Surrogate-model predictions for possibly hypothetical materials.

Within ML-r2SCAN+rVV10, amorphous Te-Al-O (cation ratio Te:Al = 59:41) (remark: a learned potential made the glass) is found to have a density of 4.71 g/cm³.
amorphous germanium-arsenic-sulfur (20 at.% Ge, 46 at.% As and 34 at.% S) was studied in ML-r2SCAN+rVV10 (remark: a learned potential made the glass), where its density equals 3.86 g/cm³.